Surrogate-model predictions

compound; method; remark; work per unit area to separate the interface into two free surfaces [J/m2]
α-Al(110) on top of tetragonal TaAs(103); ML-predicted r²SCAN+rVV10; -; 1.63
hexagonal Pt2Ge(11-21) on top of orthorhombic ZrPtGe(101); ML-predicted r²SCAN+rVV10; -; 3.18
fcc Rh(111) on top of α-Ga(001); ML-predicted r²SCAN+rVV10; -; 3.7
tetragonal PdHg(101) on top of tetragonal Ag4SiO4(101); ML-predicted r²SCAN+rVV10; this method failed a lab check: work of separation; 1.41
tetragonal Sn(110) on top of orthorhombic FeB(110); ML-predicted r²SCAN+rVV10; -; 1.82
tetragonal Nb4O5(100) on top of hcp Os(0001); ML-predicted r²SCAN+rVV10; -; 4.28
tetragonal TaAs(103) on top of face-centered cubic Ag(100); ML-predicted r²SCAN+rVV10; -; 1.67
TaN(10-10) (P-62m) on top of rhombohedral Ni3Se2(01-12); ML-predicted r²SCAN+rVV10; -; 2.43